Estimates for ideal, clean interfaces

{"formula": "face-centered cubic Pd(111)/cubic HoTl(111)", "xc": "ML-predicted r²SCAN+rVV10", "work of interfacial separation [J m-2]": 3.67}
{"formula": "CsCl-type HoRh(111)/hexagonal WN(10-12)", "xc": "ML-predicted r²SCAN+rVV10", "work of interfacial separation [J m-2]": 4.16}
{"formula": "tetragonal YSi2(001)/cubic LaMg(100)", "xc": "ML-predicted r²SCAN+rVV10", "work of interfacial separation [J m-2]": 2.64}
{"formula": "R-3m B13C2(0001) on Pmc21 AlInN2(010) [wurtzite (10-10)]", "xc": "ML-predicted r²SCAN+rVV10", "remark": "this method failed a lab check: work of separation", "work of interfacial separation [J m-2]": 3.16}